1. Al₂Ga₂Sn (space group P4/mbm, no. 127): ML-r²SCAN intrinsic resistivity at 300 K 11.5 μΩ-cm
2. AsNi₂PtY₂ (space group P6̄m2, no. 187): ML-r²SCAN intrinsic resistivity at 300 K 26.4 μΩ-cm
3. AsCuSnTe (space group R3m, no. 160): ML-PBEsol + SOC intrinsic resistivity at 300 K 52 μΩ-cm
4. Ca₅Pt₂ (space group C2/c, no. 15): ML-r²SCAN intrinsic resistivity at 300 K 31.5 μΩ-cm
5. Al₅MgPt₆ (space group Pmmn, no. 59): ML-r²SCAN intrinsic resistivity at 300 K 10.4 μΩ-cm
6. MgPtIn (space group P-62m): ML-r²SCAN intrinsic resistivity at 300 K 15.8 μΩ-cm
7. GaPdZr (space group Pnma, no. 62): ML-r²SCAN intrinsic resistivity at 300 K 72 μΩ-cm
8. Ag₅Sn₂Te₇ (space group C2, no. 5): ML-r²SCAN intrinsic resistivity at 300 K 98 μΩ-cm
9. GaN₄Tc₃ (space group Fmm2, no. 42): ML-r²SCAN intrinsic resistivity at 300 K 34.6 μΩ-cm
10. CoSe₂Y (space group Amm2, no. 38): ML-r²SCAN intrinsic resistivity at 300 K 93 μΩ-cm
11. PdSbSr (space group Imm2, no. 44): ML-r²SCAN intrinsic resistivity at 300 K 47 μΩ-cm
12. Pt₂SnY (space group P6₃/mmc, no. 194): ML-r²SCAN intrinsic resistivity at 300 K 17.0 μΩ-cm
13. BaInMg (space group P4/nmm, no. 129): ML-r²SCAN intrinsic resistivity at 300 K 63 μΩ-cm
14. LiRhGa2 (space group Fm-3m): ML-r²SCAN intrinsic resistivity at 300 K 11.9 μΩ-cm
15. AgCa₃Zn₈ (space group R3m, no. 160): ML-r²SCAN intrinsic resistivity at 300 K 27.1 μΩ-cm
16. CeMg (space group Pm3̄m, no. 221): ML-r²SCAN intrinsic resistivity at 300 K 51 μΩ-cm
17. Hg₄Sn₃Th (space group P4₂/nmc, no. 137): ML-r²SCAN intrinsic resistivity at 300 K 63 μΩ-cm
18. CoS₄Zr₂ (space group C2/m, no. 12): ML-PBEsol intrinsic resistivity at 300 K 98 μΩ-cm
19. Co₄Pd₃ (space group Cmcm, no. 63): ML-PBEsol intrinsic resistivity at 300 K 3.98 μΩ-cm
20. AuBa₂P₂ (space group P3̄m1, no. 164): ML-r²SCAN intrinsic resistivity at 300 K 108 μΩ-cm
21. MnS₂Ta (space group P6̄m2, no. 187): ML-r²SCAN intrinsic resistivity at 300 K 81 μΩ-cm
22. N₅Nb₄ (space group C2/m, no. 12): ML-PBEsol intrinsic resistivity at 300 K 79 μΩ-cm
23. AlFe₁₄Mo (space group Cmmm, no. 65): ML-r²SCAN intrinsic resistivity at 300 K 36.7 μΩ-cm
24. CuPd₃ (space group Cmmm, no. 65): ML-r²SCAN intrinsic resistivity at 300 K 5.8 μΩ-cm
25. Pd3Sb2Se2 (space group I213): ML-PBEsol + SOC intrinsic resistivity at 300 K 38.7 μΩ-cm
26. Ni3PtZn4 (space group I4/mmm): ML-r²SCAN intrinsic resistivity at 300 K 4.14 μΩ-cm
27. Mg₆Os₇Sc₄ (space group Im3̄m, no. 229): ML-r²SCAN intrinsic resistivity at 300 K 66 μΩ-cm
28. Al₄Sc₃Y (space group R3̄m, no. 166): ML-r²SCAN intrinsic resistivity at 300 K 24.7 μΩ-cm
29. Co₃Mg₆Pr₂Y₉ (space group Pnma, no. 62): ML-r²SCAN intrinsic resistivity at 300 K 179 μΩ-cm
30. Ta8CoAs4Ir3 (space group C2): ML-r²SCAN intrinsic resistivity at 300 K 103 μΩ-cm
31. RuSb (space group P6₃/mmc, no. 194): ML-r²SCAN intrinsic resistivity at 300 K 23.8 μΩ-cm
32. Ta2NbSe3 (space group I4/mmm): ML-r²SCAN intrinsic resistivity at 300 K 47 μΩ-cm